ML estimates for known or invented materials (not simulated directly).

| compound | space group | case | theory | remark | result |
|---|---|---|---|---|---|
| monoclinic Rb₃LaSc₇S₁₂ | C2/m, no. 12 | - | ML-r2SCAN+rVV10 | - | free-carrier plasma frequency 2.3 eV |
| monoclinic Au₄MoO₄ | P2/c, no. 13 | - | ML-r2SCAN | - | predicted electronic band gap 0.0 eV |
| rhombohedral KSc₂Hf₃B₈O₂ | R-3m, no. 166 | - | ML-r2SCAN | - | K0 185 GPa |
| BaYCuTe3 | Cmcm | Ca on Y's site, in the growth that favours it most | ML-r2SCAN+rVV10 with HSE06 band edges | further charges may be stable | defect formation energy E^f for a mid-gap Fermi level 0.0 eV |
| orthorhombic anhydrous lithium hydroxide | P2₁2₁2₁, no. 19 | (100) surface plane | ML-r2SCAN+D4 | - | surface energy 0.4 J/m² |
| Sr2BiF | P21/c | Bi vacancy | ML-HSE06 | further charges may be stable | (+/0) donor level above the valence band 1.4 eV |
| MnPt3O4 | P21 | neutral Pt vacancy, Pt-rich | ML-r2SCAN | - | defect formation enthalpy ΔHf 0.3 eV |
| hexagonal Ba₃Sr₃As₂P₄ | P-62m, no. 189 | migration of the Ba vacancy, ion charge: 2, path: the easiest | ML-r2SCAN+rVV10 on a learned potential's paths | - | barrier height for migration 1.1 eV |
| CuMnO2 | C2/m | (110) surface | ML-r2SCAN+U+rVV10 | - | surface energy 0.9 J/m² |
| orthorhombic stannous chlorophosphate | Pna2₁, no. 33 | (Cl_O + O_Cl) defect complex, charge: 0 | ML-r2SCAN+U | - | swap energy ΔE_swap for two nearby atoms 2.3 eV |
| triclinic Dy₁₂Ge₅S₂₈ | P1, no. 1 | - | ML-HSE06 with spin-orbit coupling | 4f levels left out | predicted electronic band gap 2.3 eV |
| orthorhombic Na₂Ir₂PtGe₃ | Cmcm, no. 63 | - | ML-r2SCAN | - | shear modulus of elasticity 40 GPa |
| TiN(001) on Ni2Si(210) (Co2Si structure) | - | - | ML-r2SCAN+rVV10 | this method failed a lab check | ideal work of separation 2.0 J/m² |
| monoclinic B₃S₃Br₃ | P2₁/c, no. 14 | - | ML-r2SCAN+rVV10 | without LO-TO splitting | ω_max(Γ) 945 cm-1 |
| monoclinic Pd₃Au₄Zn | C2/m, no. 12 | (512) surface plane | ML-r2SCAN | - | E_vac − EF 5.1 eV |
| orthorhombic BiCl₂F | Immm, no. 71 | - | ML-HSE06 | - | predicted electronic band gap 3.8 eV |
| Ag(001) bonded to BaO(001) (rock salt type) | - | - | ML-r2SCAN+rVV10 | this method failed a lab check | ideal work of separation 0.7 J/m² |
| monoclinic MgSn₃S₆ | C2/m, no. 12 | - | ML-r2SCAN+rVV10 | - | formation energy per atom -0.7 eV atom⁻¹ |
| Cs2BaOsO6 | Fm-3m | - | ML-r2SCAN | - | hole effective mass 4 mₑ |
| Fe2Cr3Se12 | P21/c | - | ML-r2SCAN+U+rVV10 | - | predicted electronic band gap 0.2 eV |
| Mg2Zr2Zn3F18 | C2 | - | ML-HSE06 | - | εs 7 |
| Pu2Ti4Al3C3 | C2/c | - | ML-r2SCAN | - | formation energy per atom -0.6 eV atom⁻¹ |
| Al₃Sc(111) bonded to HfSiO₄(100) (zircon type) | - | - | ML-r2SCAN+rVV10 | this method failed a lab check | ideal work of separation 0.9 J/m² |
| tetragonal SrCuSeF | P4/nmm, no. 129 | La at the Sr position (La_{Sr}), in the growth limit that most favours this defect | ML-r2SCAN with HSE06 band edges | further charges may be stable | defect formation energy E^f for a mid-gap Fermi level 1.0 eV |